However they are worded, all statements below give machine-learned estimates of the named method's results, not calculations or measurements. Some random noise has been added.

As for the Ru(0001)/Zr-ended CaZrO3(010) (orthorhombic perovskite structure) stack with a sheet density of 1.4e15 O atoms per cm² between the layers (remark: this method failed a lab check: a work of adhesion's change between two substrates), the work of adhesion (energy per area to part the interface into relaxed surfaces, leaving the impurity where the energy is lower) with estimated r2SCAN+rVV10 comes out at about 0.9 J/m2.
The value we adopt for the estimated HSE06 binding energy (energy released when two neutral defects form a neutral pair) of N at an interstitial site with W on a host lattice site as its nearest neighbour in Si is 2.38 eV.
The predicted defect binding energy (pair and separate parts all uncharged, positive means bound) for SiC (P63mc) containing interstitial Mn and Mo at an interstitial site as nearest neighbours, using estimated HSE06, is 2.19 eV.
Evaluating the pair dissociation energy (energy needed to split the neutral pair into isolated neutral defects) for a defect pair in BAs with Sb substituting for B next to C substituting for As with estimated HSE06 gives about 2.9 eV.
The entry for a complex of one vacancy and one C and one Bi on adjoining lattice sites in silicon records the estimated HSE06 vacancy-dopant cluster binding energy (amount by which the neutral cluster lies below all its isolated neutral parts) as 2.8 eV.
What does estimated r2SCAN give for the interface segregation energy (referenced to the dopant inside the semiconductor, negative if the best interface site attracts it) of an extra Zn atom between lattice sites at the Ge(110) face beneath a layer of Ni3Si (remark: an idealized interface)? about -2.75 eV.
With estimated r2SCAN, the relaxed adhesion energy (work per area to split the interface, minimized over which surface keeps the impurity) for a layer of Au(001) on a substrate of TaN-ended ε-Fe2N-type Ta2N(10-11) with an amount of F equivalent to 1.18 ML sandwiched between them (remark: not checked against measurements) is 0.05 J/m2.
If you need the interfacial segregation energy (energy at the preferred interface site, taking the semiconductor interior as zero) for Ga on a host lattice site at the interface of Si(001) with an overlayer of amorphous Al0.6Si0.4O1.7 (remark: an idealized interface; a learned potential made the glass), estimated r2SCAN gives about 0.4 eV.
The estimated HSE06 number for the binding energy (neutral pair relative to its separate neutral parts, positive if bound) of the 1NN complex of interstitial N with a single Be atom replacing La in rhombohedral LaAlO3 is 1.8 eV.
Note on Cu(111) deposited over 0.36 ML of F on orthorhombic perovskite-type LaGaO3(100) (remark: this method failed a lab check: a work of adhesion's change between two substrates): relaxed work of adhesion with estimated r2SCAN+rVV10 is 1.6 J/m2.
The estimated r2SCAN value of the interfacial dopant segregation energy for interstitial Cl in the interfacial region of AuSn/Si(001) (remark: an idealized interface) is about -3.18 eV.
The defect-defect binding energy that estimated HSE06 assigns to the first-neighbour pair formed by the W_i defect and an interstitial Sc atom in Si (remark: all defects neutral) is 0.7 eV.
